| Compound | Symmetry | System | Theory | Remark | Result |
|---|---|---|---|---|---|
| CuBSe2 | Pna21 | vanadium substitutional on copper | ML-DD-RSH-CAM | further charges may be stable | transition level ε(+/0) measured from the VBM 1.9 eV |
| Cu(100) contact to 1L-ZrS3 | - | - | ML-r²SCAN+rVV10 | - | Wad (unrelaxed) 2.1 J m-2 |
| ZnCr2O7 | P63/m | (10-10) surface | ML-r²SCAN+U | - | ionization potential (IP) 8.7 eV |
| a-SiO2/a-HfO2 (oxide layer: 50% La + 50% V) | - | - | ML-r2SCAN meta-GGA | a learned potential made the glass; this method failed a lab check; the HfO2 is largely crystalline | Vt shift -0.39 V |
| ErGa2 on CdSe(0001) | - | - | ML-r2SCAN meta-GGA | - | interface energy E_int -0.6 J m-2 |
| Ca2PO3N | Pnma | - | ML-r²SCAN+rVV10 | - | effective mass of holes 1.7 m_0 |
| Fm-3m TaC(100) on Pnma Sr3SiO(010) | - | - | ML-r²SCAN+rVV10 with HSE06 band edges | this method failed a lab check | φBn 0.8 eV |
| AuSeO3(010) slab | P-1 | from the bulk band edges | ML-r²SCAN+rVV10 | - | ionization potential (IP) 6.4 eV |
| amorphous La50Si38Ti12 oxide | - | - | ML-r²SCAN+rVV10 | a learned potential made the glass | density 4.8 g cm⁻³ |
| Zr4MnCo3(BiO3)8 | P1 | - | ML-r²SCAN+rVV10 | - | heat of formation -2.0 eV atom⁻¹ |
| LaSiP3 | P21/c | selenium substitutional on phosphorus (Se_P), in the growth that favours it most | ML-r²SCAN with HSE06 band edges | further charges may be stable | midgap formation energy 0.5 eV |
| Zn0.1875Cd0.8125Se/In0.75Ga0.25As on GaSb(001) | - | - | ML-HSE06 with spin–orbit coupling | this method failed a lab check | valence band step from In0.75Ga0.25As to Zn0.1875Cd0.8125Se -0.8 eV |
| Rb4Si2SnGeTe8 | C2 | - | ML-r²SCAN+rVV10 | - | me* 0.7 m_0 |
| non-crystalline Al2O3-SiO2-TiO2 (34.2 mol% Al2O3 and 8.1 mol% TiO2, balance SiO2) | - | - | an ML model of a learned potential | - | density 2.5 g cm⁻³ |
| La8CoGe10Te13 | P-6 | - | ML-HSE06 hybrid DFT | - | estimated energy band gap 0.1 eV |
| non-crystalline Al0.52B0.48O1.5 | - | - | ML-r²SCAN with HSE06's shift | a learned potential made the glass; this method failed a lab check | estimated Tauc gap energy ET 6.7 eV |
| Sr3V2O8 | R-3m | - | ML-r²SCAN+rVV10, quasi-harmonic to first order | - | mean linear thermal expansion coefficient at 300 K from r2SCAN 14 ppm/°C |
| BaAl2S4 | Fddd | Si on Al's site, in the growth that favours it most | ML-r²SCAN with HSE06 band edges | further charges may be stable | midgap formation energy 0.3 eV |
| Ba3Fe4 | Immm | - | ML-r2SCAN meta-GGA | - | heat of formation 0.3 eV atom⁻¹ |
| Ti3Ta3Pt2 | R32 | - | ML-r2SCAN meta-GGA | - | rigidity modulus 108 GPa |
| Hg4CdO5 | P3m1 | - | ML-r²SCAN+rVV10 | - | rigidity modulus 10 GPa |
| KBrBi | P-62m | - | ML-r²SCAN+rVV10 | without LO-TO splitting | top zone-centre optical mode 145 cm-1 |
| KZnTcO4·H2O | P1 | - | ML-r2SCAN meta-GGA | - | ε_elec from r2SCAN 3.2 |
| P4/nmm LiOH(001) on F-43m Li2AgSb(110) | - | - | ML-r²SCAN+rVV10 | this method failed a lab check | work per unit area to separate the interface into two free surfaces 0.4 J m-2 |